Estimates for ideal, clean interfaces

formula	theory	remark	result
calcium oxide (100)/potassium zinc fluoride (110) interface	estimated r²SCAN+rVV10	-	separation work 0.8 J/m²
Pm-3m PrB6(111) on I4/mcm Ta5Si3(101)	estimated r²SCAN+rVV10	-	separation work 3.2 J/m²
zirconium monotelluride (11-20)/rhodium(100) interface	estimated r²SCAN+rVV10	-	separation work 3.5 J/m²
gold(100)/copper monotelluride (001) interface	estimated r²SCAN+rVV10	-	separation work 0.9 J/m²
CuAl(11-2)/cubic zirconia(110) interface	estimated r²SCAN+rVV10	this method failed a lab check: work of separation	separation work 1.5 J/m²
hafnium carbide (100)/ScPtSb(110) interface	estimated r²SCAN+rVV10	this method failed a lab check: work of separation	separation work 1.5 J/m²
indium nitride (0001)B/Li2CeN2(0001) interface	estimated r²SCAN+rVV10	-	separation work 1.7 J/m²
lithium sulfide (111)/neodymium phosphate (001) interface	estimated r²SCAN+rVV10	-	separation work 0.6 J/m²
YbHg(110)/Pd4Se(100) interface	estimated r²SCAN+rVV10	-	separation work 3.3 J/m²
rhodium(100)/K2MgH4(001) interface	estimated r²SCAN+rVV10	this method failed a lab check: work of separation	separation work 1.2 J/m²
Zr3Al3C5(0001)/Nb4O5(201) interface	estimated r²SCAN+rVV10	-	separation work 3.1 J/m²
zabuyelite-type lithium carbonate (001)–niobium(110) interface	estimated r²SCAN+rVV10	this method failed a lab check: a work of adhesion's change between two substrates	ideal work of separation (W_sep) 0.5 J/m²
Cr(110) on Bi2O3(010) (bismite structure)	estimated r²SCAN+rVV10	this method failed a lab check: a work of adhesion's change between two substrates	ideal work of separation (W_sep) 1.7 J/m²
dicesium trisulfide (110)/lithium sulfide (111) interface	estimated r²SCAN+rVV10	-	separation work 0.2 J/m²
P63/mmc Pm(0001) on Pm-3m TiRu(111)	estimated r²SCAN+rVV10	-	separation work 3.6 J/m²
titanium carbide (100)/BaAg2(121) interface	estimated r²SCAN+rVV10	-	separation work 1.4 J/m²